A machine-learned model estimated all of the following values to approximate the stated functional; they are not calculations or measurements. Some random noise has been added.

The estimated r2SCAN result for the work of separation (relaxed separated slabs minus the joined interface, per unit area, with the impurity on its preferred side) of a layer of NiAl(110) on a substrate of VSi-ended A15-type V3Si(001) with F impurities at 9.9e14 cm⁻² sandwiched between them (remark: not checked against measurements) is about 0.1 J/m².
For CuPd(110) in contact with Mo2N(001) (anti-anatase structure) across an interface containing C impurities at 8.3e14 cm⁻² (remark: this method has passed no lab check, and failed one on pairs that react), we find the estimated r2SCAN+rVV10 relaxed separation energy per unit area to be 1.25 J/m².
We report the estimated r2SCAN work of separation after relaxation for an interface holding an amount of S equivalent to 0.62 ML between Ti(0001) and orthorhombic perovskite-type LaScO3(010) (remark: not checked against measurements) as about 1.43 J/m².
We report the estimated r2SCAN+rVV10 relaxed interfacial work of separation for the interface between Pd(001) and CrB-type VB(101) containing an amount of B equivalent to 1 ML (remark: this method has passed no lab check, and failed one on pairs that react) as 3.75 J/m².
In this work, the work of separation (relaxed separated slabs minus the joined interface, per unit area, with the impurity on its preferred side) for W(110) on Pd2Si(10-11) (Fe2P structure) with 1/3 ML of B between them (remark: this method has passed no lab check, and failed one on pairs that react) at the estimated r2SCAN+rVV10 level is about 3.5 J/m2.
With exchange and correlation described by estimated r2SCAN+rVV10, the work of adhesion (energy per area to part the interface into relaxed surfaces, leaving the impurity where the energy is lower) for a layer of Sn(100) on a substrate of rock salt-type TiN(001) with S at a dose of 1.1e15 cm^-2 sandwiched between them (remark: this method has passed no lab check, and failed one on pairs that react) is 1.3 J/m2.
According to estimated r2SCAN, the work of separation after relaxation for a layer of Cd(0001) on a substrate of B-ended HfB2(0001) (aluminium diboride structure) with 1.4e15 atoms/cm² of Mn sandwiched between them (remark: not checked against measurements) equals 2.4 J/m2.
With exchange and correlation described by estimated r2SCAN, the relaxed separation energy per unit area for O-ended delafossite-type PtCoO2(0001) covered first with B at a coverage of 0.29 ML and then with Pt(111) (remark: not checked against measurements) is about 2.2 J/m².
System: W(110) on SiO2(0001) (quartz structure) with 0.55 ML of Cl between them (remark: not checked against measurements); functional: estimated r2SCAN; relaxed separation energy per unit area: 0.08 J/m².
The interfacial work of separation (both surfaces relaxed, impurity retained by the one that binds it more strongly) for In(101)/Sr-ended cubic perovskite-type SrMoO3(001) with C at 11.5 atoms per nm² between film and substrate (remark: not checked against measurements), according to estimated r2SCAN, is 0.0 J/m².
The short answer is that the estimated r2SCAN relaxed separation work (lower of the values for leaving the impurity on the film or on the substrate) for an overlayer of Os(0001) on CaF2(111) (fluorite structure) with Si at an areal density of 10.1 nm^-2 at the buried interface (remark: not checked against measurements) is about 0.6 J/m2.
The interfacial work of separation (both surfaces relaxed, impurity retained by the one that binds it more strongly) obtained with estimated r2SCAN+rVV10 for a film of Mo(110) on NbB(010) (CrB structure) with an amount of F equivalent to 2/3 ML at the interface (remark: this method has passed no lab check, and failed one on pairs that react) is 1.4 J/m2.
The estimated r2SCAN+rVV10 value of the work of separation after relaxation for the Ir(111)/rock salt-type TaN(001) boundary decorated with B impurities at 1.4e15 cm⁻² (remark: this method has passed no lab check, and failed one on pairs that react) is 3.6 J/m².
Estimated r2SCAN+rVV10 predicts the separation energy per unit area (after relaxation, impurity kept on the side that minimizes the energy) for a layer of Ir(001) on a substrate of fluorite-type CaF2(111) with 7.9 B atoms per square nanometre sandwiched between them (remark: this method failed a lab check: a work of adhesion's change between two substrates) to be 1.0 J/m².
The estimated r2SCAN data give the relaxed work of adhesion for the Bi(0001)/fluorite-type NiSi2(110) junction incorporating Cl impurities at 7.3e14 cm⁻² (remark: not checked against measurements) as 0.0 J/m2.
Q: What is the estimated r2SCAN impurity-modified work of separation for a film of Rh(111) on Sr-ended orthorhombic perovskite-type SrHfO3(101) with 7.5e14 atoms/cm² of H at the interface (remark: not checked against measurements)? A: 0.7 J/m2.
